Surrogate-model predictions

When Pt2Si3(0001) covered by Th(100) is calculated with ML-estimated r2SCAN+rVV10, the work of separation is 3.32 J/m².
We ran ML-estimated r2SCAN+rVV10 on Fm-3m Pd(100) on I4/mmm In(101) and found that its work of separation is 3.55 J/m².
We ran ML-estimated r2SCAN+rVV10 on an Al(001)/FeB-structured TiB(210) stack (remark: this method has passed no lab check, and failed one on pairs that react) and found that its work of separation is 3.26 J/m².
We ran ML-estimated r2SCAN+rVV10 on ScPt(111) covered by SrMg(110) and found that its work of separation is 2.31 J/m².
We ran ML-estimated r2SCAN+rVV10 on Im-3m Na(100) on P63/mmc Tl(0001) and found that its work of separation is 0.73 J/m².
We ran ML-estimated r2SCAN+rVV10 on P4/nmm TaMoN(001) on I4/mmm Ca4P2O(001) (remark: this method failed a lab check: work of separation) and found that its work of separation is 1.05 J/m².
We ran ML-estimated r2SCAN+rVV10 on Zr5Ge3(10-10) covered by MnPt(110) and found that its work of separation is 3.68 J/m².
We ran ML-estimated r2SCAN+rVV10 on a Pd(001)/molybdite-structured MoO3(100) stack (remark: this method failed a lab check: a work of adhesion's change between two substrates) and found that its work of separation is 0.98 J/m².
When FePt(101) covered by W2C(101) is calculated with ML-estimated r2SCAN+rVV10, the work of separation is 3.82 J/m².
When Ru(0001) on Si-ended W5Si3(110) (W5Si3 structure) is calculated with ML-estimated r2SCAN+rVV10 (remark: this method has passed no lab check, and failed one on pairs that react), the work of separation is 4.44 J/m².
We ran ML-estimated r2SCAN+rVV10 on In4Te3(010) covered by PdCu3(111) (remark: this method failed a lab check: work of separation) and found that its work of separation is 0.86 J/m².
When Mg(10-10) covered by Nb3Pt(111) is calculated with ML-estimated r2SCAN+rVV10, the work of separation is 2.74 J/m².
When CaGeN2(001) covered by La2Sn2O7(100) is calculated with ML-estimated r2SCAN+rVV10, the work of separation is 2.53 J/m².
When CuPN2(101) covered by ZrRh3(100) is calculated with ML-estimated r2SCAN+rVV10 (remark: this method failed a lab check: work of separation), the work of separation is 3.49 J/m².
When hexagonal GaN(0001)B covered by Li2CeN2(0001) is calculated with ML-estimated r2SCAN+rVV10, the work of separation is 2.43 J/m².
We ran ML-estimated r2SCAN+rVV10 on Ca2Ga2O5(010) covered by Nb2O5(100) and found that its work of separation is 1.28 J/m².
When AlNbO4(20-1) covered by K(100) is calculated with ML-estimated r2SCAN+rVV10 (remark: this method failed a lab check: work of separation), the work of separation is 0.89 J/m².
We ran ML-estimated r2SCAN+rVV10 on ScBO3(10-11) covered by CoB(001) (remark: this method failed a lab check: work of separation) and found that its work of separation is 1.07 J/m².
We ran ML-estimated r2SCAN+rVV10 on BaAg5(10-10) covered by Nb5Te4(110) and found that its work of separation is 1.05 J/m².
We ran ML-estimated r2SCAN+rVV10 on NaAlF4(010) covered by Ag2BaGeS4(110) and found that its work of separation is 0.27 J/m².
We ran ML-estimated r2SCAN+rVV10 on Pm-3m TiRu(100) on R-3m Ba2NF(01-12) (remark: this method failed a lab check: work of separation) and found that its work of separation is 0.81 J/m².
We ran ML-estimated r2SCAN+rVV10 on a Na(110)/rutile-structured RuO2(100) stack (remark: this method has passed no lab check, and failed one on pairs that react) and found that its work of separation is 2.02 J/m².
When Fm-3m Co2MnSi(110) on Fm-3m Co2MnAl(100) is calculated with ML-estimated r2SCAN+rVV10, the work of separation is 4.43 J/m².
When ScNbO4(110) covered by Hf3Te2(001) is calculated with ML-estimated r2SCAN+rVV10 (remark: this method failed a lab check: work of separation), the work of separation is 0.3 J/m².